Machine-learning estimates, not calculations

[ML-hybrid DFT (HSE06)] wurtzite GaN, V_Ga-V_Ga pair: binding energy (positive if they attract) (v_Ga(0) + v_Ga(0) → v_Ga–v_Ga(0)) = 1.22 eV
[ML-estimated hybrid DFT (HSE06)] baddeleyite (ZrO2), F_O-Te_O pair (remark: shallow levels aren't counted): transition level above valence band (0/-1) = 4.96 eV
[ML-hybrid DFT (HSE06)] sinoite (Si2N2O), O_N-Sn_Si pair (remark: shallow levels aren't counted): transition level above valence band (-1/-3) = 6.32 eV
[estimated hybrid DFT (HSE06)] monoclinic HfO2 [P2_1/c, monoclinic], Lu_Hf-Ni_i pair (remark: shallow levels aren't counted): transition level above valence band (+2/+1) = 1.31 eV
[ML-estimated hybrid DFT (HSE06)] α-quartz SiO2 [P3221], Zn on Si's site next to interstitial Na (remark: shallow levels aren't counted): transition level above valence band (+1/0) = 0.77 eV
[surrogate DFT (r2SCAN)] zircon-type ZrSiO4 [I4_1/amd, tetragonal], interstitial As diffusion, q=+5: migration barrier = 1.5 eV
[estimated hybrid DFT (HSE06)] monoclinic Ga2O3, As_Ga-Nb_Ga pair (remark: shallow levels aren't counted): transition level above valence band (+4/+2) = 2.12 eV
[ML-estimated hybrid DFT (HSE06)] rhombohedral AlLaO3, Sn_Al-V_La pair: binding energy (positive if they attract) (Sn_Al(+1) + v_La(+1) → Sn_Al–v_La(+2)) = 0.27 eV
[ML-predicted hybrid DFT (HSE06)] CuAu-I ordered InGaAs2 [P-4m2], Al on In's site next to S on As's site, an ordered alloy: binding energy (positive if they attract) (Al_In(0) + S_As(+1) → Al_In–S_As(+1)) = -0.09 eV
[surrogate hybrid DFT (HSE06)] cubic BN [F-43m, cubic], Hf_B-Re_B pair (remark: shallow levels aren't counted): transition level above valence band (0/-1) = 4.84 eV
[ML-hybrid DFT (HSE06)] monoclinic ordered Hf0.5Zr0.5O2 [Pc, monoclinic], Sr_Hf-W_Hf pair, ordered alloy: binding energy (positive if they attract) (Sr_Hf(-2) + W_Hf(-2) → Sr_Hf–W_Hf(-4)) = -0.32 eV
[surrogate hybrid DFT (HSE06)] sapphire (Al2O3), Ca_Al-Zn_Al pair: binding energy (positive if they attract) (between neutral defects) = 0.58 eV